Machine-learning estimates, not calculations

hafnium zirconate in No. 7, strontium–sodium defect pair (Sr_Hf–Naᵢ), ordered mixed crystal by surrogate HSE => binding energy (positive if they attract) (Sr_Hf(-2) + Na_i(-1) → Sr_Hf–Na_i(-3)) 0.26 eV
zinc-blende indium(III) phosphide, chlorine–scandium defect pair (Cl_P–Sc_In) by surrogate HSE (remark: shallow levels aren't counted) => transition level above valence band (+2/+1) 1.07 eV
α-aluminium oxide, vacancy–lithium defect pair (Va_Al–Liᵢ) by ML-estimated HSE => binding energy (positive if they attract) (v_Al(0) + Li_i(+1) → v_Al–Li_i(+1)) 1.7 eV
monoclinic zirconium oxide, lanthanum–sodium defect pair (La_Zr–Naᵢ) by estimated HSE (remark: shallow levels aren't counted) => transition level above valence band (+2/+1) 0.27 eV
monoclinic hafnium dioxide in No. 14, pair made of substitutional barium on the hafnium site and the vanadium interstitial by ML-HSE (remark: shallow levels aren't counted) => transition level above valence band (-2/-3) 5.33 eV
boron nitride in No. 216, nitrogen-vacancy-assisted migration of nitrogen-site chlorine, zinc-blende, q=+3 by ML-predicted HSE => migration barrier 7.2 eV
4H-carborundum, oxygen–cobalt defect pair (O_C–Coᵢ) by ML-predicted HSE (remark: shallow levels aren't counted) => transition level above valence band (0/-1) 3.1 eV
Ge in Fd-3m, Ta migration by the interstitial mechanism, diamond-cubic, charge +2 by ML-estimated r²SCAN => migration barrier 1.57 eV
zinc telluride in No. 216, zinc-vacancy-assisted migration of zinc-site niobium, zinc-blende, q=-1 by ML-estimated HSE => migration barrier 1.58 eV
anatase (titania), sulfur–strontium defect pair (S_O–Sr_Ti) by estimated HSE => binding energy (positive if they attract) (S_O(+4) + Sr_Ti(-2) → S_O–Sr_Ti(+2)) 1.23 eV
hexagonal lanthanum(III) oxide in No. 164, magnesium–hydrogen defect pair (Mg_La–Hᵢ) by ML-HSE => binding energy (positive if they attract) (Mg_La(-1) + H_i(-1) → Mg_La–H_i(-2)) 0.04 eV
2H-tungsten disulphide in No. 194, rhenium–scandium defect pair (Re_W–Sc_W) by ML-predicted HSE (remark: shallow levels aren't counted) => transition level above valence band (0/-1) 0.15 eV
cubic yttrium(III) oxide in No. 206, aluminum–indium defect pair (Al_Y–In_Y) by surrogate HSE => binding energy (positive if they attract) (between neutral defects) 0.22 eV
hexagonal gallium(III) nitride, tin–nitrogen defect pair (Sn_Ga–Nᵢ) by ML-estimated HSE => binding energy (positive if they attract) (Sn_Ga(+1) + N_i(0) → Sn_Ga–N_i(+1)) -0.13 eV
B4 zinc(II) oxide, lanthanum–vacancy defect pair (La_Zn–Va_Zn) by ML-HSE => binding energy (positive if they attract) (La_Zn(+1) + v_Zn(0) → La_Zn–v_Zn(+1)) 0.87 eV
β-gallia, silver–nitrogen defect pair (Ag_Ga–N_O) by estimated HSE => binding energy (positive if they attract) (Ag_Ga(0) + N_O(+2) → Ag_Ga–N_O(+2)) 2.56 eV
diamond cubic elemental silicon in No. 227, gold–nickel defect pair (Au_Si–Niᵢ) by ML-estimated HSE => binding energy (positive if they attract) (between neutral defects) 0.64 eV
Ru in P63/mmc, Cd migration by the vacancy mechanism, hcp, on Ru's site, paired with a vacancy of Ru by estimated r²SCAN => migration barrier 2.47 eV
2H-WSe2 in P63/mmc, Ta on W's site next to Ta on W's site by ML-HSE => binding energy (positive if they attract) (between neutral defects) -0.15 eV
carbon in No. 227, zinc–lithium defect pair (Zn_C–Liᵢ) by ML-HSE => binding energy (positive if they attract) (between neutral defects) 5.89 eV
bixbyite indium sesquioxide in No. 206, rhenium–sulfur defect pair (Re_In–S_O) by estimated HSE => binding energy (positive if they attract) (Re_In(+4) + S_O(+2) → Re_In–S_O(+6)) -1.95 eV
tetragonal strontium titanium oxide in No. 140, molybdenum–oxygen defect pair (Mo_Sr–O_Sr) by ML-estimated HSE => binding energy (positive if they attract) (between neutral defects) 1.6 eV
zircon-type ZrSiO₄, yttrium–sodium defect pair (Y_Si–Naᵢ) by ML-estimated HSE (remark: shallow levels aren't counted) => transition level above valence band (+1/0) 0.75 eV
molybdenite (molybdenum(IV) sulfide) in No. 194, zinc–fluorine defect pair (Zn_Mo–Fᵢ) by ML-HSE => binding energy (positive if they attract) (Zn_Mo(0) + F_i(-1) + h⁺ → Zn_Mo–F_i(0)) 0.6 eV
calcium difluoride in No. 225, copper–tin defect pair (Cu_Ca–Sn_Ca) by surrogate HSE (remark: shallow levels aren't counted) => transition level above valence band (+1/-1) 5.6 eV
cubic gallium(III) arsenide, carbon–scandium defect pair (C_As–Sc_Ga) by surrogate HSE => binding energy (positive if they attract) (Fermi level at the valence band's top) 0.19 eV